# Neural-network predictions for known or invented materials (not calculations)

| Compound | Symmetry | Case | Functional | Remark | Result |
|---|---|---|---|---|---|
| silver yttrium palladium fluoride AgYPd2F8 | P-1 | - | ML-r2SCAN | - | modulus of elasticity in shear 19.3 GPa |
| (100) GaPSeS3 surface | P4bm | - | ML-r2SCAN+rVV10 | - | ionisation energy 6.05 eV |
| amorphous Sb46Ta15Si8S31 | - | - | ML-r2SCAN+rVV10 | a learned potential made the glass | dens. 5.66 g/cc |
| calcium hafnium oxide Ca6HfO8 | Fm-3m | vanadium at the Hf position | ML-r2SCAN with HSE06 band edges | further charges may be stable | (+/0) defect level above the top of the valence band 2.65 eV |